# Neural-network predictions for real and hypothetical materials

Formula & Symmetry & Method & Plasma frequency along the direction where it is lowest [eV] \\
\hline
Ba5CoAu & C2/c & ML-r²SCAN & 1.1 \\
Sr3Co4Ga4 & I-42m & ML-r²SCAN & 1.2 \\
TaSc$_4$Al & C2/m & ML-r²SCAN & 1.6 \\
SrLa$_5$Al$_6$ & Immm & ML-r²SCAN & 2.7 \\
ErNi2Sb2 & I4/mmm, #139 & ML-r²SCAN & 4.1 \\
SrRu$_2$Ga$_2$B & P4/mmm & ML-r²SCAN & 3.6 \\
Sr$_3$Cu$_4$Al$_7$ & Cmmm & ML-r²SCAN & 2.9 \\
BaAg2Sn & R-3m & ML-r²SCAN & 2.0 \\
Pt$_2$TiZn & Pmmn & ML-r²SCAN & 3.1 \\
Zn$_4$Ni$_2$GeIn & P6mm & ML-r²SCAN & 3.2 \\
Ca$_3$YMg$_2$Ti$_3$Mo & P4/mmm & ML-r²SCAN & 1.4 \\
Y$_2$MnFeSi$_2$ & P6mm & ML-r²SCAN & 1.2 \\
Sr2Pt2GaSn3 & Cm & ML-r²SCAN & 3.5 \\
Mo$_3$IrNi$_3$ & Cmcm & ML-r²SCAN & 2.9 \\
AuPt$_2$Te$_4$ & C2/m & ML-r²SCAN & 3.4 \\
W$_5$Te$_2$S$_2$ & C2/m & ML-r²SCAN & 1.0 \\